ML-r2SCAN+rVV10 predicts that Bi2SrTe4 (R-3m) has a directionally averaged lattice thermal conductivity κl at 300 K for a monoisotopic composition (Peierls–Boltzmann equation, r2SCAN) of 1.76 W m-1 K-1.
ML-r²SCAN gives amorphous Si0.86B0.14O1.153N0.518 (remark: a learned potential made the glass) a zero-frequency dielectric constant of 4.86.
ML-r²SCAN predicts that amorphous 67.4MgO·23.9SiO2·8.7Ga2O3 (remark: a learned potential made the glass) has a zero-frequency dielectric constant of 9.1.
ML-r2SCAN+rVV10 gives AuSn (10-10) on a SrHBr (001) substrate (remark: this method failed a lab check) a work per unit area to separate the interface into two free surfaces of 0.25 J m-2.
ML-r²SCAN gives Y6SiBiN (Cmme) a Drude plasma frequency of 1.97 eV.
ML-r²SCAN predicts that Sr3P2H4 (I-4) has an electron effective mass of 0.77 m_e.
ML-r2SCAN+D4 predicts that In2Zn5GeTe9S (P4_2/nmc) has a bulk modulus B0 of 36.7 GPa.
ML-HSE06 + SOC predicts that the AlAs1−xPx (x = 0.1875)/MgS1−xSex (x = 0.4375) interface on a (110) Al0.125Ga0.875As substrate (remark: this method failed a lab check) has an Ec(MgS0.5625Se0.4375) - Ec(AlAs0.8125P0.1875) of 0.21 eV.
ML-r2SCAN with HSE06 band edges predicts that an O interstitial in TaInO4 (P2/c) (at the allowed chemical potentials that minimize its formation energy) (remark: further charges may be stable) has a formation energy (EF = Eg/2) of 3.01 eV.
ML-r²SCAN gives amorphous Ni47Hf21B32 (remark: a learned potential made the glass; the modulus is about 15% above a fully relaxed glass's) an elastic modulus (E) of 170 GPa.
ML-r2SCAN+rVV10 predicts that amorphous 56B2O3·44Al2O3 (remark: a learned potential made the glass) has a ρ of 2.41 g cm⁻³.
ML-r2SCAN+rVV10 predicts that Ga2AgNaTe4 (I-42m) (temperature: 300) has a directionally averaged lattice thermal conductivity κl at 300 K for a monoisotopic composition (Peierls–Boltzmann equation, r2SCAN) of 1.00 W m-1 K-1.